RuSi4O4Cl6 (P1, no. 1) by ML-r2SCAN+rVV10 -> T_D 219 K
Pd3IrAu2Al3 (P-62m, no. 189) by ML-r²SCAN -> T_D 272 K